# Approximate values from a learned model for known or invented materials

Sr2MgAg7 (space group P-4m2) by ML-r²SCAN -> interband ε2 (1.25 eV) 20.4
Im-3m Cr(100) on P63/mmc TiSe(10-10) by ML-r²SCAN+rVV10 -> contact potential -0.17 eV
CuU<sub>2</sub>I<sub>6</sub> (space group P-31m, trigonal) by ML-r²SCAN+rVV10 shifted to the HSE06 gap -> birefringence at 589 nm 0.35
Na<sub>2</sub>ZnSb(SH)S<sub>3</sub> (space group P-1, triclinic) by ML-r²SCAN -> distance to the next conduction band 0.14 eV